* amorphous As59Ti41 oxynitride with 27% N: an ML model of a learned potential density 4.25 g/cm³
* Ta14.5Si9.4Al8.4O67.7 glass: an ML model of a learned potential density 4.60 g/cm³
* Si27.4Al5.6Y4.1O50.4N12.6 glass: an ML model of a learned potential density 2.83 g/cm³
* amorphous As27Si8Se22Te43: an ML model of a learned potential density 4.75 g/cm³
* Si30.8Mg9.2O38.4N21.6 glass: an ML model of a learned potential density 2.68 g/cm³
* gallium-germanium-silicon-tellurium glass (32 at.% Ga, 11 at.% Ge, 8 at.% Si and 49 at.% Te): an ML model of a learned potential density 4.93 g/cm³
* amorphous Sb14Si11Te49Se26: an ML model of a learned potential density 4.97 g/cm³
* Si28Y4Ta1.7O66.3 glass: an ML model of a learned potential density 2.75 g/cm³
* Si25.8Hf4.7Al3.4O66.1 glass: an ML model of a learned potential density 2.81 g/cm³
* gallium-silicon-arsenic-selenium glass (17 at.% Ga, 10 at.% Si, 15 at.% As and 58 at.% Se): an ML model of a learned potential density 4.09 g/cm³
* germanium-silicon-antimony-tellurium-selenium glass (24 at.% Ge, 11 at.% Si, 10 at.% Sb, 12 at.% Te and 43 at.% Se): an ML model of a learned potential density 4.47 g/cm³
* La21.8Si8.4Al8O61.7 glass: an ML model of a learned potential density 4.96 g/cm³
* amorphous Si58Mg25Sr17 oxynitride with 34% N: an ML model of a learned potential density 3.12 g/cm³
* germanium-arsenic-tellurium-selenium glass (21 at.% Ge, 15 at.% As, 58 at.% Te and 6 at.% Se): an ML model of a learned potential density 5.15 g/cm³
* Ta16.2Si14.4O69.4 glass: an ML model of a learned potential density 4.64 g/cm³
* Al11.7Si11.4Ta10.4O66.4 glass: an ML model of a learned potential density 4.02 g/cm³
* gallium-antimony-selenium glass (10 at.% Ga, 18 at.% Sb and 72 at.% Se): an ML model of a learned potential density 4.87 g/cm³
* Sc15Si10.6Ti7.5Al6.3O45.4N15.1 glass: an ML model of a learned potential density 3.44 g/cm³
* gallium-arsenic-selenium glass (16 at.% Ga, 36 at.% As and 48 at.% Se): an ML model of a learned potential density 4.50 g/cm³
* silicon-tellurium-sulfur glass (30 at.% Si, 18 at.% Te and 52 at.% S): an ML model of a learned potential density 2.34 g/cm³
* Si28.8Sc10.1O37.9N23.2 glass: an ML model of a learned potential density 2.92 g/cm³
* amorphous Ge29Si15Se40Te16: an ML model of a learned potential density 4.23 g/cm³
* silicon-antimony-selenium-sulfur glass (19 at.% Si, 6 at.% Sb, 60 at.% Se and 15 at.% S): an ML model of a learned potential density 3.38 g/cm³
* antimony-selenium-sulfur glass (12 at.% Sb, 83 at.% Se and 5 at.% S): an ML model of a learned potential density 4.36 g/cm³